Approximate values from a learned model for real and hypothetical materials (not first-principles results)

Pr3Pd6Co5 (Pmmn), neutral Co vacancy, Co-rich | ML-r²SCAN | formation energy 0.76 eV
PuRbCs2F6 (Fm-3m), point defect V(F) (q = 0), F-rich | ML-r²SCAN+U | formation energy 6.01 eV
ordered Hf0.75Ti0.25S2 (R-3m), point defect V(Ti) (q = 0), Ti-rich | ML-r²SCAN+rVV10 | formation energy 7.50 eV
GdPtZn (P63/mmc), neutral Gd vacancy, Gd-rich | ML-r²SCAN | formation energy 3.36 eV
Zn2Ti3N (P4_132), point defect V(Ti) (q = 0), Ti-rich | ML-r²SCAN | formation energy 3.03 eV
γ-BaP2O6, point defect V(Ba) (q = 0), Ba-rich | ML-r²SCAN | formation energy 13.14 eV
Ba8V4Mg2KO24 (C2/m), point defect v(O) (q = 0), O-rich | ML-r²SCAN | formation energy -0.41 eV
InBa3Te2 (Immm), point defect V(Te) (q = 0), Te-rich | ML-r²SCAN+rVV10 | formation energy 4.30 eV
Ag3PS4 (I-42m), point defect V(S) (q = 0), S-rich | ML-r²SCAN | formation energy 1.41 eV
UAu4Al8 (I4/mmm), neutral Au vacancy, Au-rich | ML-r²SCAN | formation energy 1.42 eV
InYS3 (Ama2), point defect V(S) (q = 0), S-rich | ML-r²SCAN+rVV10 | formation energy 2.42 eV
NiZnSi2O6 (C2/c), point defect V(O) (q = 0), O-rich | ML-r²SCAN+U | formation energy 5.51 eV
Ir8La3Sr (R3m), point defect V(Sr) (q = 0), Sr-rich | ML-r²SCAN | formation energy 2.32 eV
Zr3Na4S8 (P4_132), point defect V(S) (q = 0), S-rich | ML-r²SCAN | formation energy 4.11 eV
Be3HgTe4 (P-43m), point defect V(Te) (q = 0), Te-rich | ML-r²SCAN+rVV10 | formation energy 2.19 eV
Ni3Al3P6O16 (Pm), point defect V(O) (q = 0), O-rich | ML-r²SCAN | formation energy 4.64 eV